Estimates, from a fitted model

For the model, AgC4Pt4Rb gets an ML-estimated elastic constant C33 of 180 GPa.